Surrogate-model predictions for materials that may not exist.

Within ML-DFT-r2SCAN, amorphous Zr67Ga17B9C7 (remark: a learned potential made the glass) is found to have a formation energy of -0.29 eV/atom. a-Ta-H (43 at.% H, balance Ta, ρ = 1.812 g/cm³) was studied in ML-r²SCAN+rVV10 (remark: a learned potential made the glass), where its formation energy equals -0.05 eV/atom. amorphous lanthanum aluminum tantalum oxide (Al/(La+Al+Ta) = 0.3, Ta/(La+Al+Ta) = 0.07) was studied in ML-r²SCAN+rVV10 (remark: a learned potential made the glass), where its formation energy equals -3.56 eV/atom. a-Zr-Y-H (23 at.% Y and 7 at.% H, balance Zr, ρ = 2.889 g/cm³) was studied in ML-r²SCAN+rVV10 (remark: a learned potential made the glass), where its formation energy equals 0.19 eV/atom. Within ML-r²SCAN+rVV10, amorphous O59Ta25N16 at 3.048 g/cm³ (remark: a learned potential made the glass) is found to have a formation energy of -2.06 eV/atom. amorphous tantalum tin oxide (Ta0.8Sn0.2O2.4) was studied in ML-r²SCAN+rVV10 (remark: a learned potential made the glass), where its formation energy equals -2.81 eV/atom. Within ML-r²SCAN+rVV10, a-SiYON (31.7 at.% Si, 7.9 at.% Y, 30.2 at.% O and 30.2 at.% N) (remark: a learned potential made the glass) is found to have a formation energy of -2.13 eV/atom. amorphous B55C45 at 2.563 g/cm³ was studied in ML-r²SCAN+rVV10 (remark: a learned potential made the glass), where its formation energy equals 0.37 eV/atom.